Predictions of a model fitted to DFT for real and hypothetical materials (not calculations)

formula  symmetry  system  method  result
Zn₂Ge₂AsSb₃  C2  temperature: 300  ML-r²SCAN+rVV10  average lattice thermal conductivity κL at room temperature without isotope scattering (Boltzmann transport equation, r2SCAN) 14 W/m·K
PbSrK₂O₄  P2/m  at a temperature of 300 K  ML-r2SCAN  isotope-pure lattice thermal conductivity (LTC) 4 W/m·K
Hg₅Ba₁₅Te₁₂S₈  R3  temperature: 300  ML-r2SCAN  average lattice thermal conductivity κL at room temperature without isotope scattering (Boltzmann transport equation, r2SCAN) 0.6 W/m·K
ZrBaRb₂Se₄  P2₁2₁2  temperature: 300  ML-r²SCAN+rVV10  average lattice thermal conductivity κL at room temperature without isotope scattering (Boltzmann transport equation, r2SCAN) 0.5 W/m·K